These calculated values have been blurred a little, so none is exact.

The short answer is that the approximate HSE06 with spin–orbit coupling hole barrier from Zn0.8125Mg0.1875Se into GaAs for the ZnxMg1−xSe (x = 0.8125)/GaAs heterojunction (substrate: GaAs(110)) is about -1.0 eV.
The approximate r2SCAN meta-GGA data give the segregation energy relative to bulk silicon for substitutional Al on Ge or Si sites at the Ge/Si(001) interface (0.84×10¹⁴ cm⁻²) as -0.6 eV.
For silicon contacted by amorphous Ti0.50Si0.50 (sample 11) with In in place of Si at site 1 of plane 4 (4 neighboring Si atoms), we find the approximate r²SCAN (VASP, relaxed) E_seg (bulk → site) to be about -0.67 eV.
The approximate HSE06 hybrid DFT number for the energy to transfer the dopant from the In0.5Ga0.5P interior to the interface of Ge in place of Ga or In at the interface of In0.5Ga0.5P on GaAs(001) (1.56×10¹⁴ per cm²) is 0.0 eV.
In the case of the In0.0625Al0.3125Ga0.625N/GaN heterojunction (substrate: GaN(0001)), the electron barrier from In0.0625Al0.3125Ga0.625N into GaN from approximate HSE06 with spin–orbit coupling is -0.26 eV.
The approximate r²SCAN+rVV10 with HSE06 band edges functional places the electron barrier from HgCdTe2 into Sm2O2Se for P-3m1 Sm2O2Se(01-11) on P-4m2 HgCdTe2(100) [zincblende (110)] (remark: 4f levels left out) at about 1.59 eV.
The approximate r2SCAN meta-GGA unrelaxed interfacial separation energy per unit area for a crystalline Ni/amorphous HfO2 stack, with 2 O/nm² at the interface (remark: a learned potential made the glass) is about 1.63 J/m².
In the approximate HSE06 hybrid DFT description of nitrogen substituting for oxygen neighboring nitrogen substituting for oxygen in rutile SnO2, the double acceptor level (-1/-2) below E_c is about 0.21 eV.
The approximate HSE06 hybrid DFT value of the migration energy barrier E_m parallel to the (0 0 1) plane for interstitial calcium diffusion in bulk 2H-MoS2 (charge state +2) (remark: r2SCAN's barrier changed by -0.28 eV from the smaller supercell to the larger, so it may not be converged in the cell's size) is about 1.3 eV.
If approximate PBE0 is used for a copper interstitial neighboring carbon substituting for oxygen in alpha-Al2O3 (R-3c, rhombohedral) (remark: a level of C_O–Cu_i may be missing), the resulting donor level (+1/0) above E_v is 3.63 eV.
For the hole injection barrier of a Re/InP (110) stack (remark: this method failed a lab check: a barrier's change between two contacts on one III–V crystal; this method failed a lab check: a barrier's change between two nitrides or other such compounds on Si or Ge), approximate r²SCAN with HSE06 band edges yields about 0.96 eV.
Our approximate HSE06 hybrid DFT estimate of the complex binding energy for C_O^{+2} + Mg_Zr^{-2} ⇌ (C_O–Mg_Zr)^{0} (energy released on pairing) for C on O's site next to Mg on Zr's site in monoclinic ZrO2 (P21/c) is about 1.64 eV.
Within the approximate HSE06 hybrid DFT approximation, the donor level (+1/0) above E_v for N on O's site next to Sc on Hf's site in HfZrO4 (Pc, an ordered alloy) takes the value about 1.41 eV.
